Surrogate-model predictions

According to ML-estimated r²SCAN+rVV10, fcc Au(100)/cubic Nb3Pt(100) has a work of separation of 3.8 J/m².
At the ML-estimated r²SCAN+rVV10 level, cubic ZrMo2(111)/hexagonal Ti2GaC(0001) shows a work of separation of 5.4 J/m².
At the ML-estimated r²SCAN+rVV10 level, cubic TiN(100)/cubic SnTe(100) (remark: this method failed a lab check: work of separation) shows a work of separation of 0.7 J/m².
According to ML-estimated r²SCAN+rVV10, trigonal BaZnO2(0001)/hexagonal MoTe2(0001) has a work of separation of 0.3 J/m².
According to ML-estimated r²SCAN+rVV10, CsCl-type PrCd(100)/tetragonal TiGa3(101) has a work of separation of 2.7 J/m².
According to ML-estimated r²SCAN+rVV10, orthorhombic Cu2SnTe3(101)/rhombohedral SnSb2Te4(0001) (remark: this method failed a lab check: work of separation) has a work of separation of 0.4 J/m².
According to ML-estimated r²SCAN+rVV10, hcp Os(10-10)/rhombohedral SrSn2As2(0001) has a work of separation of 2 J/m².
According to ML-estimated r²SCAN+rVV10, cubic RhSi(111)/tetragonal Sn(110) has a work of separation of 2.5 J/m².